Values estimated by a neural network for possibly hypothetical materials (not calculations):

[ML-r2SCAN] amorphous Si44Sc29Ta20Y7 oxide (remark: a learned potential made the glass): predicted band gap including tail states = 4.08 eV
[ML-r2SCAN] Al3Rh5 (#55), neutral Al monovacancy, Al-rich conditions: E_f = 3.58 eV